stannite-type CdCu2SnTe4, In replacing Cd; ML-HSE06 hybrid DFT (remark: further charges may be stable); (+1/0) thermodynamic transition level above the valence band edge 0.68 eV
Mg5ZnO6 in C2/m, Al on Zn's site; ML-HSE06 hybrid DFT (remark: further charges may be stable); (+1/0) thermodynamic transition level above the valence band edge 5.55 eV
hexagonal CuNdO2 in P63/mmc, Cl replacing O; ML-r2SCAN with HSE06 band edges (remark: further charges may be stable; 4f levels left out); (+1/0) thermodynamic transition level above the valence band edge 2.62 eV
monoclinic Ga4S7Sn in Pc, Cr replacing Ga; ML-HSE06 hybrid DFT (remark: further charges may be stable); (+1/0) thermodynamic transition level above the valence band edge 0.47 eV
monoclinic As2H2KO8Sc in C2/c, K interstitial; ML-HSE06 hybrid DFT (remark: further charges may be stable); (+1/0) thermodynamic transition level above the valence band edge 5.03 eV
orthorhombic O5V2 in Pmmn, H at an interstitial site; ML-r2SCAN+rVV10 with HSE06 band edges (remark: further charges may be stable); (+1/0) thermodynamic transition level above the valence band edge 2.65 eV
Cu2O in Pn-3m, interstitial H; ML-r2SCAN meta-GGA (remark: further charges may be stable); (+1/0) thermodynamic transition level above the valence band edge 0.71 eV
La3CuO6 in Cmc21, interstitial O; ML-r2SCAN with HSE06 band edges (remark: further charges may be stable); (+1/0) thermodynamic transition level above the valence band edge 0.80 eV
cubic Mg6O8Ti in Fm-3m, Al replacing Mg; ML-DD-RSH-CAM (remark: further charges may be stable); (+1/0) thermodynamic transition level above the valence band edge 5.75 eV
tetragonal O8SnZr3 in I-42m, Ta replacing Zr; ML-HSE06 hybrid DFT (remark: further charges may be stable); (+1/0) thermodynamic transition level above the valence band edge 4.54 eV
DyLa2O4I in P4/mmm, Zr on La's site; ML-DD-RSH-CAM (remark: further charges may be stable; 4f levels left out); (+1/0) thermodynamic transition level above the valence band edge 4.44 eV
orthorhombic ordered Sr0.5Ca1.5Ge in Pmc21, Sb replacing Ge; ML-HSE06 hybrid DFT (remark: further charges may be stable); (+1/0) thermodynamic transition level above the valence band edge 0.78 eV
Cu2Al2SeS3 in C2, Cr on Cu's site; ML-DD-RSH-CAM (remark: further charges may be stable); (+1/0) thermodynamic transition level above the valence band edge 1.75 eV
trigonal O2RaSe2SrZn2 in P3m1, missing O atom; ML-r2SCAN with HSE06 band edges (remark: further charges may be stable); (+1/0) thermodynamic transition level above the valence band edge 1.79 eV
cubic PbSe in Fm-3m, H at an interstitial site; ML-HSE06 hybrid DFT (remark: further charges may be stable); (+1/0) thermodynamic transition level above the valence band edge 0.67 eV
tetragonal Ga2S3 in I41/amd, Ga antisite on the S site; ML-HSE06 hybrid DFT (remark: further charges may be stable); (+1/0) thermodynamic transition level above the valence band edge 1.85 eV
monoclinic AgCdInS3 in Cm, missing S atom; ML-HSE06 hybrid DFT (remark: further charges may be stable); (+1/0) thermodynamic transition level above the valence band edge 0.49 eV
monoclinic Au2O11Se4 in C2/c, H at an interstitial site; ML-HSE06 hybrid DFT (remark: further charges may be stable); (+1/0) thermodynamic transition level above the valence band edge 2.15 eV
trigonal BaO5Pt2 in P-3m1, Br replacing O; ML-HSE06 hybrid DFT (remark: further charges may be stable); (+1/0) thermodynamic transition level above the valence band edge 1.47 eV
Ba5Ta4O15 in P-3m1, Mo on Ta's site; ML-HSE06 hybrid DFT (remark: further charges may be stable); (+1/0) thermodynamic transition level above the valence band edge 3.46 eV
rhombohedral AlCuO2 in R-3m, H replacing O; ML-HSE06 hybrid DFT (remark: further charges may be stable); (+1/0) thermodynamic transition level above the valence band edge 0.69 eV
tetragonal O4SrW in I41/a, Y replacing Sr; ML-HSE06 hybrid DFT (remark: further charges may be stable); (+1/0) thermodynamic transition level above the valence band edge 4.98 eV
Zn2Ge2As3P in C2, V on Zn's site; ML-r2SCAN with HSE06 band edges (remark: further charges may be stable); (+1/0) thermodynamic transition level above the valence band edge 0.64 eV
orthorhombic Au2O10Se3 in Cmc21, F replacing O; ML-HSE06 hybrid DFT (remark: further charges may be stable); (+1/0) thermodynamic transition level above the valence band edge 2.08 eV
orthorhombic BaCuS3Sc in Cmcm, Sr replacing Ba; ML-HSE06 hybrid DFT (remark: further charges may be stable); (+1/0) thermodynamic transition level above the valence band edge 0.01 eV
SrBiBSe4 in C2/m, Se vacancy; ML-HSE06 hybrid DFT (remark: further charges may be stable); (+1/0) thermodynamic transition level above the valence band edge 1.44 eV
monoclinic ordered In0.25Ga0.75N in Cm, S replacing N; ML-r2SCAN with HSE06 band edges (remark: further charges may be stable); (+1/0) thermodynamic transition level above the valence band edge 2.15 eV
orthorhombic Ba5Sb4 in Cmce, C replacing Sb; ML-HSE06 hybrid DFT (remark: further charges may be stable); (+1/0) thermodynamic transition level above the valence band edge 0.30 eV
triclinic C15H12N2O4S in P-1, S antisite on the C site; ML-r2SCAN with HSE06 band edges (remark: further charges may be stable); (+1/0) thermodynamic transition level above the valence band edge 0.36 eV
cubic ordered Mg0.75Zn0.25O in Pm-3m, Al replacing Zn; ML-r2SCAN with HSE06 band edges (remark: further charges may be stable); (+1/0) thermodynamic transition level above the valence band edge 4.14 eV
monoclinic ordered Zr0.5Ti0.5O2 in P2/c, Fe replacing Zr; ML-r2SCAN with HSE06 band edges (remark: further charges may be stable); (+1/0) thermodynamic transition level above the valence band edge 1.09 eV
trigonal CdNa2S2 in P3m1, missing S atom; ML-DD-RSH-CAM (remark: further charges may be stable); (+1/0) thermodynamic transition level above the valence band edge 2.17 eV